Approximate values from a learned model for real and hypothetical materials:

At the ML-r²SCAN level, TiRhAu2 (space group P4/mmm) shows a ρλ product along the least favorable axis of 13.6 ×10⁻¹⁶ Ω m².
According to ML-r²SCAN, RbOsOCl₄ (space group No. 15) has a band center of the strongest IR absorption of 770 cm^-1.
At the ML-r²SCAN level, Ti₆V₂Mo (space group No. 2) shows a bulk modulus −V(∂P/∂V) of 117 GPa.
At the ML-r2SCAN+rVV10 level, Nb₂SiTe₄ (space group No. 10) shows a reflectance at the dip minimum of 38.6 %.